Estimated by a model fitted to DFT

compound & functional & work of separation [J/m²] \\
\hline
NiO (100) (Fm3̄m) on a BaTiO₃ (100) (P4mm) substrate & surrogate r2SCAN+rVV10 & 2.56 \\
Ta₂C (101̄0) (P3̄m1) on a Cu (110) (Fm3̄m) substrate & surrogate r2SCAN+rVV10 & 3.93 \\
Pnma GdAlO3(100) on I4/mmm Na3PaF8(110) & surrogate r2SCAN+rVV10 & 0.95 \\
Ti₃InN (110) (Pm3̄m) on a FePt (101) (P4/mmm) substrate & surrogate r2SCAN+rVV10 & 4.11 \\